Estimates, from a fitted model

Columns: ML-estimated bulk modulus B [GPa]; ML-estimated thermal conductivity k [W/mK]; ML-estimated highest phonon frequency [cm⁻¹]; ML-estimated polycrystalline shear modulus [gigapascals]; ML-estimated Young's modulus [gigapascals]
CaC₁₆S₆N₂ 17.1, 4.6, 2351, 8.7, 22
cubic Ta₀.₀₃W₀.₉₇ (#229) 313, 130, 237, 161, 400
SrMg2Pd2 (P-3m1) 57, 54, 255, 23.7, 63
CuTa2O6 197, 4.9, 901, 79, 210
Fe₃As₀.₈₂S₀.₁₈ 123, 3.7, 362, 47.2, 130
Cs₂CaSm₂F₁₀ 43.1, 1.1, 470, 20.5, 52
YHO₂ 103, 4.9, 2318, 50, 130
GaPSe₄ 25.0, 2.0, 440, 14.0, 35